* monoclinic La4SeSb2As [P2/m]: ML-r²SCAN+rVV10 states at Fermi level 0.291 per eV per atom